Estimates from a network trained on simulations for known or invented materials (not first-principles results)

ML-r²SCAN run on triclinic BaYMgNbO₆ (No. 1) finished: predicted electronic band gap = 3.95 eV